Approximate values from a learned model for materials that may not exist

formula; space group; case; method; remark; result
Si₁₂As₆PIr₂; I4/mcm; -; ML-r2SCAN; -; energy of formation -0.11 eV per atom
a-Nb-Si-Al-O (cation ratio Nb:Si:Al = 34:33:33); -; -; ML-r2SCAN with HSE06's shift; "a learned potential made the glass; this method failed a lab check"; estimated Tauc gap 4.55 eV
LiTi₈Cr₈Cu₇S₃₂; Ima2; -; ML-r2SCAN+rVV10; -; bulk modulus 92 GPa
Hf2Cu on Si(001), with segregated Pd; -; -; ML-r2SCAN; -; interface energy -0.25 J/m²
BaPtGe3; I4mm; (110) surface; ML-r2SCAN; -; adsorption energy of S by r2SCAN -1.48 eV
amorphous Zn62W19Ga13Sn6 oxide; -; -; ML-r2SCAN; a learned potential made the glass; static dielectric constant 13.4
ScOCl bilayer; -; -; ML-r2SCAN+rVV10; this method failed a lab check; work of separation 0.209 J/m²
BiRhS₂; R-3m; -; ML-r2SCAN; -; energy of formation -0.49 eV per atom
Li3MgAl9In2Ni6; R-3m; neutral Mg vacancy, Mg-rich; ML-r2SCAN; -; defect formation energy 1.04 eV
YIr2 on ZnSe(001); -; -; ML-r2SCAN; -; interface energy 0.01 J/m²
Al₀.₅₆₂₅Ga₀.₄₃₇₅As₀.₆₂₅Sb₀.₃₇₅/InₓGa₁₋ₓP (x = 0.75) grown on Al₀.₅₆₂₅Ga₀.₄₃₇₅As(001); -; -; ML-HSE06 + spin-orbit coupling; this method failed a lab check; electron barrier from the first layer into the second -0.37 eV
RbNaPtF₆; P312; -; ML-r2SCAN; -; estimated band gap 3.40 eV
MnPd (110) (P4/mmm) on MgSiN₂ (010) (Pna2₁); -; -; ML-r2SCAN+rVV10; this method failed a lab check; work of separation 1.85 J/m²
B0.42La0.3Si0.28OxNy glass (N/(N+O) = 0.29); -; -; ML-r2SCAN with HSE06's shift; "a learned potential made the glass; this method failed a lab check"; estimated Tauc gap 4.74 eV
amorphous Ge35Se40Sc25; -; -; ML-r2SCAN+rVV10; a learned potential made the glass; density 4.54 g/cm³
ZnCN2; R-3m; (11-20) surface, from the bulk band edges; ML-HSE06; -; ionization potential 6.14 eV
a-Zn-Si-Ga-O (cation ratio Zn:Si:Ga = 58:34:8); -; -; ML-r2SCAN; a learned potential made the glass; static dielectric constant 8.9
CaZrO₃/NaTaₓNb₁₋ₓO₃ (x = 0.25) grown on SrTiO₃(001); -; -; an ML model of a dielectric-dependent hybrid + spin-orbit coupling; this method failed a lab check; electron barrier from the first layer into the second -2.43 eV
LaMgCu₂As₂; P-3m1; -; ML-r2SCAN; -; estimated band gap 0.00 eV
W (100) (Pm-3n) on MgCl₂ (0001) (P-3m1); -; -; ML-r2SCAN+rVV10; this method failed a lab check; work of separation 0.34 J/m²
a-Si₂₈.₈Ba₈.₆O₅₅.₈N₆.₉; -; -; ML-r2SCAN; a learned potential made the glass; static dielectric constant 7.40
ordered Al₂GeTe₀.₅Se₂.₅; P-6; -; ML-r2SCAN; -; bulk modulus 19.8 GPa
ZnO (10-10) covered by IrSn₂; -; -; ML-r2SCAN; -; interface energy 1.15 J/m²
a-Er₂Si₂O₇/Si interface; -; -; ML-r2SCAN with hybrid band edges; "a learned potential made the glass; this method failed a lab check; 4f levels left out"; electron barrier 2.12 eV